Surrogate-model predictions

[estimated r2SCAN+rVV10] Zn(0001) on LiAlO2(100) (remark: this method failed a lab check: a work of adhesion's change between two substrates): interface separation energy = 0.42 J m⁻²
[estimated r2SCAN+rVV10] TaN(10-11) (P-62m)/Pd4Se(001) (P-42_1c) junction: work of separation per unit area = 3.3 J m⁻²
[estimated r2SCAN+rVV10] V(110) on BeO(11−20) (remark: this method failed a lab check: a work of adhesion's change between two substrates): interface separation energy = 1.52 J m⁻²
[estimated r2SCAN+rVV10] LaMg(110) (Pm-3m)/LaCuOS(102) (P4/nmm) junction (remark: this method failed a lab check: work of separation): work of separation per unit area = 1.44 J m⁻²
[estimated r2SCAN+rVV10] Cr3C2(100) (Pnma)/NiAl(110) (Pm-3m) junction: work of separation per unit area = 3.72 J m⁻²
[estimated r2SCAN+rVV10] V3B4(110) (Immm)/YPd3(100) (Pm-3m) junction: work of separation per unit area = 3.53 J m⁻²
[estimated r2SCAN+rVV10] MoSi2(110) (I4/mmm)/GaAs(111)B (F-43m) junction (remark: this method failed a lab check: work of separation): work of separation per unit area = 1.65 J m⁻²
[estimated r2SCAN+rVV10] La(001) on B-ended ReB2(0001) (remark: this method has passed no lab check, and failed one on pairs that react): interface separation energy = 3.46 J m⁻²